Approximate values from a learned model for known or invented materials (not simulated directly)

Task: estimate the ML-r2SCAN meta-GGA result for glassy silicon zirconium oxynitride (Si₀.₇Zr₀.₃O₀.₆₈₈N₀.₈₇₅) (remark: a learned potential made the glass).
Answer: static k value 12

Task: estimate the ML-r2SCAN meta-GGA result for amorphous Al51Si49 oxynitride with 47% N (remark: a learned potential made the glass).
Answer: static k value 8

Task: estimate the ML-r2SCAN meta-GGA result for amorphous Au oxynitride with 45% N (remark: a learned potential made the glass).
Answer: static k value 16

Q: What does ML-r2SCAN meta-GGA give for glassy Al₀.₈₉Si₀.₀₆Hf₀.₀₅O₁.₅₅ (remark: a learned potential made the glass)?
A: The static k value is 9.

Q: What does ML-r2SCAN meta-GGA give for glassy Ti₀.₃₇Al₀.₂₅B₀.₂₅Ge₀.₁₃O₁.₇₅ (remark: a learned potential made the glass)?
A: The static k value is 11.

Task: estimate the ML-r2SCAN meta-GGA result for glassy Ge₀.₃₉S₀.₃₆Se₀.₂₅ (remark: a learned potential made the glass).
Answer: static k value 10

Q: What does ML-r2SCAN meta-GGA give for glassy P₀.₅₇Ta₀.₄₃Ox (remark: a learned potential made the glass)?
A: The static k value is 10.

Q: What does ML-r2SCAN meta-GGA give for glassy Mg₀.₅₁B₀.₃₁La₀.₁₈O₁.₂₅ (remark: a learned potential made the glass)?
A: The static k value is 12.

Task: estimate the ML-r2SCAN meta-GGA result for glassy B₀.₇₂La₀.₂Zr₀.₀₈O₁.₅₄ (remark: a learned potential made the glass).
Answer: static k value 9

Q: What does ML-r2SCAN meta-GGA give for glassy P₀.₆₇Hf₀.₂₆Zn₀.₀₇O₂.₂₇ (remark: a learned potential made the glass)?
A: The static k value is 6.7.

Task: estimate the ML-r2SCAN meta-GGA result for glassy Sc₀.₅₃Ta₀.₂₅Si₀.₂₂O₁.₈₆ (remark: a learned potential made the glass).
Answer: static k value 15

Q: What does ML-r2SCAN meta-GGA give for glassy aluminum silicon oxynitride (Al₀.₈Si₀.₂O₀.₇₅₁N₀.₅₆₆) (remark: a learned potential made the glass)?
A: The static k value is 9.

Task: estimate the ML-r2SCAN meta-GGA result for amorphous Al61La39 oxynitride with 39% N (remark: a learned potential made the glass).
Answer: static k value 17

Task: estimate the ML-r2SCAN meta-GGA result for glassy Si₀.₅₈Hf₀.₃₅Ge₀.₀₇Ox (remark: a learned potential made the glass).
Answer: static k value 7.2

Q: What does ML-r2SCAN meta-GGA give for glassy Si₀.₅₉Y₀.₁₈Zr₀.₁₆B₀.₀₇O₁.₈₈ (remark: a learned potential made the glass)?
A: The static k value is 8.

Q: What does ML-r2SCAN meta-GGA give for amorphous Sb72Zn14Ga8Ti6 oxide (remark: a learned potential made the glass)?
A: The static k value is 15.

Task: estimate the ML-r2SCAN meta-GGA result for glassy Sr₀.₇₅H₀.₁₄N₀.₁₁ (density 2.346 g/cm³) (remark: a learned potential made the glass).
Answer: static k value 14

Task: estimate the ML-r2SCAN meta-GGA result for amorphous Sb88As12 oxide (remark: a learned potential made the glass).
Answer: static k value 15

Task: estimate the ML-r2SCAN meta-GGA result for glassy Nb₀.₆₄La₀.₂₇Ca₀.₀₉O₂.₁ (remark: a learned potential made the glass).
Answer: static k value 22

Q: What does ML-r2SCAN meta-GGA give for glassy La₀.₇₆Mg₀.₁₄Zr₀.₁O₁.₄₈ (remark: a learned potential made the glass)?
A: The static k value is 26.

Q: What does ML-r2SCAN meta-GGA give for glassy La$_{2}$O$_{3}$–Al$_{2}$O$_{3}$–SiO$_{2}$–B$_{2}$O$_{3}$ (36.6 mol% La$_{2}$O$_{3}$, 32.1 mol% Al$_{2}$O$_{3}$, 21.4 mol% SiO$_{2}$, 9.8 mol% B$_{2}$O$_{3}$) (remark: a learned potential made the glass)?
A: The static k value is 14.

Q: What does ML-r2SCAN meta-GGA give for amorphous Si64Se27Sn9 oxide (remark: a learned potential made the glass)?
A: The static k value is 5.2.

Q: What does ML-r2SCAN meta-GGA give for glassy Sb₀.₅₄Ti₀.₄₆ (remark: a learned potential made the glass)?
A: The static k value is 22.

Q: What does ML-r2SCAN meta-GGA give for glassy Hf₀.₆₁Ti₀.₂₁Ge₀.₁₈Ox (remark: a learned potential made the glass)?
A: The static k value is 18.